Surrogate-model predictions.

Q: What does ML-r²SCAN+rVV10 with HSE06 band edges give for Cmce Ga(111) on P42/mnm GeO2(100) (remark: this method failed a lab check)?
A: The electron barrier is -0.1 eV.

Q: What does ML-r2SCAN meta-GGA give for Li7O2Cl3 in I4/mmm?
A: The electronic permittivity is 2.9.

Q: What does ML-r2SCAN meta-GGA give for W2Ba3O9 in R-3m, no. 166?
A: The bulk modulus is 88 GPa.

Task: estimate the ML-r²SCAN+rVV10 with HSE06 band edges result for 1L-ZrSe2 on a MoSi2 (110) electrode (remark: this method failed a lab check).
Answer: electron barrier 0.3 eV

Q: What does ML-r2SCAN meta-GGA give for the CdSe (000-1)/TiCr2 interface?
A: The interface energy is 0.1 J/m².

Q: What does ML-r²SCAN+U give for W2InYO8 in P-3m1, no. 164 (remark: without LO-TO splitting)?
A: The top optical phonon is 1009 cm⁻¹.

Task: estimate the ML-HSE06, on the structure from r²SCAN+U result for Ti3Cu2O8 in C2/m, no. 12.
Answer: electronic permittivity 5.0

Task: estimate the ML-r²SCANh result for TiPbO3 in R-3, no. 148.
Answer: electronic permittivity 4.8

Q: What does ML-r2SCAN meta-GGA give for Cu4SrO3 in Pmmm, no. 47?
A: The estimated band gap is 0.1 eV.

Q: What does ML-r²SCAN+rVV10 give for I-43m Li3NbO4(100) on Fm-3m ScSe(100) (remark: this method failed a lab check)?
A: The work of separation is 0.9 J/m².

Task: estimate the ML-r²SCAN with HSE06's shift result for melt-quenched amorphous 70.1ZrO2-29.9Bi2O3 (mol%) (remark: a learned potential made the glass; this method failed a lab check).
Answer: estimated Tauc gap 3.6 eV

Q: What does ML-r²SCAN+rVV10 give for the (01-12) surface plane of CaTl2S2 in R-3m, no. 166?
A: The ionization potential is 4.4 eV.

Q: What does ML-r²SCAN+U give for Nd14O20S in P-3?
A: The shear modulus is 49 GPa.

Task: estimate the ML-r²SCAN+rVV10 result for monolayer SnS on IrTe2.
Answer: unrelaxed work of separation 0.4 J/m²

Q: What does ML-r2SCAN meta-GGA give for the a-Al2O3–V3Y interface (remark: a learned potential made the glass)?
A: The unrelaxed work of separation is 3.3 J/m².

Q: What does ML-r2SCAN meta-GGA give for Zr2Hf7Mg5N14 in C2/m, no. 12?
A: The bulk modulus is 225 GPa.

Q: What does ML-r2SCAN meta-GGA give for SnPa2S2 in I4/mmm, no. 139?
A: The estimated band gap is 0.0 eV.

Task: estimate the ML-r2SCAN meta-GGA result for Sr6BiRhB6O18 in R-3, no. 148.
Answer: mean electron mass 9 electron masses

Q: What does ML-r²SCAN+rVV10 give for SiPd2O6 in P-31m, no. 162?
A: The hole mass is 2.7 m_e.

Q: What does ML-r2SCAN meta-GGA give for BaPbP2O7 in Pnma?
A: The estimated band gap is 5.1 eV.

Q: What does ML-r2SCAN meta-GGA give for the (001) surface plane of Cu2Hg3O5 in Immm, no. 71?
A: The surface energy is 0.4 J/m².

Q: What does ML-HSE06 hybrid DFT give for As incorporated on the Si sublattice (As_Si) in BaSi2O5 in C2/c, no. 15 (remark: further charges may be stable)?
A: The transition level above valence band (+1/0) is 3.6 eV.

Q: What does ML-r2SCAN meta-GGA give for Zn7MgSe8 in F-43m, no. 216?
A: The shear modulus is 27 GPa.

Task: estimate the ML-r2SCAN meta-GGA result for Cu5Sr2 in C2/m, no. 12.
Answer: energy of formation 0.0 eV per atom